a-Si₂₀.₃La₁₅.₅Ta₁.₁O₅₅.₄N₇.₆ by ML-r2SCAN (remark: a learned potential made the glass) -> formation energy -3.06 eV/atom
amorphous silicon-arsenic-selenium-sulfur (11 at.% Si, 43 at.% As, 22 at.% Se and 24 at.% S) by ML-r2SCAN+D3 (remark: a learned potential made the glass) -> formation energy -0.16 eV/atom
amorphous germanium-silicon-selenium (12 at.% Ge, 11 at.% Si and 77 at.% Se) by ML-r2SCAN+D3 (remark: a learned potential made the glass) -> formation energy -0.18 eV/atom
a-Si₃₁.₇Mg₃.₃Sc₁.₈O₅₀.₅N₁₂.₆ by ML-r2SCAN (remark: a learned potential made the glass) -> formation energy -2.50 eV/atom
amorphous Ga83Sr17 oxide by ML-r2SCAN (remark: a learned potential made the glass) -> formation energy -2.39 eV/atom
amorphous silicon-antimony-tellurium-sulfur (40 at.% Si, 19 at.% Sb, 18 at.% Te and 23 at.% S) by ML-r2SCAN+D3 (remark: a learned potential made the glass) -> formation energy -0.12 eV/atom
amorphous magnesium-germanium-arsenic-tellurium-selenium (10 at.% Mg, 29 at.% Ge, 18 at.% As, 32 at.% Te and 11 at.% Se) by ML-r2SCAN+D3 (remark: a learned potential made the glass) -> formation energy -0.12 eV/atom
a-Mg₂₆.₂Si₁₆.₈O₅₁.₃N₅.₇ by ML-r2SCAN (remark: a learned potential made the glass) -> formation energy -2.72 eV/atom